Sc2Mg2O5 (No. 71) by ML-r2SCAN meta-GGA -> predicted electronic band gap 4.17 eV
AlSi7Ni8Ge4Pd4 (No. 1) by ML-r2SCAN meta-GGA -> predicted electronic band gap 0.00 eV
Y16Zr15VO55N (Pm) by ML-r2SCAN meta-GGA -> predicted electronic band gap 2.26 eV
NiFeCrP2O10 (No. 164) by ML-r²SCAN+U -> predicted electronic band gap 0.07 eV